Machine-learning estimates, not calculations

crystal; space group; system; method; remark; result
4H-SiC; P63mc; complex of a K_i interstitial and a N interstitial; estimated HSE06; shallow levels aren't counted; (+2/+1) level measured from the valence band maximum 0.47 eV
SnO2; -; Pd on interstitial sites, q = 0, rutile; ML-predicted r2SCAN; -; migration barrier 0.35 eV
β-Si3N4; -; complex of boron at a silicon site and carbon in place of one nitrogen atom; surrogate HSE06; -; fixed-charge binding energy for B_Si(0) + C_N(+1) + h⁺ → B_Si–C_N(+2) 1.6 eV
silicon; -; Pd at a site normally held by Si adjacent to Na at an interstitial site; surrogate HSE06; -; neutral-state association energy 0.86 eV
ZnS; F-43m; Ru_int carrying total charge +1, zinc-blende; ML-predicted r2SCAN; -; migration energy 0.64 eV
hafnon, HfSiO4; -; vacancy left by a missing O atom immediately neighbouring the O monovacancy; ML-predicted HSE06; shallow levels aren't counted; transition level above valence band (-2/-3) 6.59 eV
zinc-blende GaAs; F-43m; La on Ga's site next to Zn on Ga's site; ML-estimated HSE06; shallow levels aren't counted; transition level above valence band (0/-1) 0.1 eV
WS2; -; Hf interstitial in charge state +4, bulk 2H; surrogate HSE06; -; energy barrier for diffusion (excluding formation) 1.45 eV
rock-salt MgO; -; nearest-neighbor pair of a V_Mg vacancy and Sn substituting for Mg; estimated HSE06; -; E_B (neutral) 9.23 eV
α-Al2O3; -; empty Al lattice site adjacent to interstitial Cu; surrogate HSE06; shallow levels aren't counted; transition level above valence band (-1/-2) 4.08 eV
Cu2O; -; Be_i [+2], cuprite; ML-estimated r2SCAN; -; diffusion barrier 0.59 eV
monoclinic ZrO2; P21/c; Al_Zr-Cu_i complex; estimated HSE06; -; fixed-charge binding energy for Al_Zr(-1) + Cu_i(+2) → Al_Zr–Cu_i(+1) 1.39 eV
SiGe, ordered as zinc blende (the real alloy is random); -; complex of an Ag_Ge substitution and interstitial N; ML-HSE06; shallow levels aren't counted; +1/0 charge-state transition energy above the VBM 0.01 eV
rutile GeO2; P42/mnm; Sb at a site normally held by Ge and one C atom in an interstitial position side by side; ML-estimated HSE06; shallow levels aren't counted; +5/+3 transition level relative to the CBM (downward) 2.96 eV
tetragonal SrTiO3; I4/mcm; Fe_Ti-Mn_Ti complex; ML-predicted HSE06; shallow levels aren't counted; (+3/+2) level measured from the valence band maximum 0.48 eV
Sc2O3; Ia-3; diffusing Cu interstitials in the +1 charge state, bixbyite; ML-HSE06; -; migration barrier 0.83 eV